Estimates, from a fitted model

For each compound: ML-estimated static dielectric constant ε(0); ML-estimated bulk modulus [GPa]; ML-estimated melting point [kelvins]; ML-estimated coefficient of linear thermal expansion [10⁻⁶/K]; ML-estimated thermal conductivity λ [W/(m K)]
MgB2O4, 6.6 174 1600 6.7 14.4
CsBaLiAs2O7, 9.0 38.7 1200 20 1.27
Sr0.8Ba1.2HoNbCe0.018O6.04, 35.8 139 2500 8 1.87
lanthanum erbium oxide La1.9Er0.1O3, 20.1 117 2400 11 2.83
Na3PrMoO6, 12.1 62 1400 17 1.42
PTaO4, 15.3 78 1400 8 3.85
rubidium erbium molybdenum selenide RbErMo2Se8, 11.4 20.6 1100 20 1.12
BaMgC2N4, 9.6 66 1300 14 3.84
Si3Bi4S12, 27.9 32.4 1100 12 0.90
Li2Se2O7, 6.9 31.6 640 25 2.26
Al0.93B0.07N, 9.6 217 2300 4.6 19.2
calcium strontium tantalum oxide CaSr4Ta4O15, 34.4 131 2000 10 1.42
cesium hafnium iodide CsHfI5, 8.3 9.8 850 32 0.383
rubidium aluminum silver sulfide RbAlAg8S6, 12.8 48.2 1200 21 0.265
Hf3Si2Ag2O11, 14.0 150 1800 5.0 2.19
mercury gallium iodide Hg3Ga2I9, 9.8 14.0 560 28 0.473
NaSb3O8, 12.9 149 1500 9 11.7
orthorhombic ZrNdSbO6 (Pnma, No. 62), 18.7 150 2200 5.7 4.81
triclinic LiScI4O12 (P-1, No. 2), 12.2 34.1 840 25 1.25
MgCa2Ge3O9, 10.1 107 1600 9 2.97
NiSr2Ge2O7, 9.1 94 1900 11 2.51
potassium iron tin oxide KFe0.43Sn1.57O4, 10.0 98 1600 12 2.76
LiSiB0.85N0.15O4, 5.6 93 1300 10 6.0
monoclinic CrTmO4Cl (C2/m, No. 12), 9.2 61 1300 12 3.07
Ba0.6Sr1.4TbVCe0.018O6.04, 17.4 99 2000 7.8 1.86
BiH3, 10.0 13.4 320 25 4.12
NbMgLaBaO6, 28.7 138 2200 10 2.37
NZnC, 6.3 44.3 840 13 3.20
potassium molybdenum oxide K10Mo2O11, 8.7 35.3 1100 28 1.63
rhombohedral strontium lanthanum niobium sulfide Sr3LaNb3S12 (R-3, No. 148), 24.9 52 1400 14 0.75
thallium potassium chloride Tl0.95K0.05Cl, 35.6 21.9 650 33 0.460
Li2SiH12O9, 5.4 28.6 570 24 1.41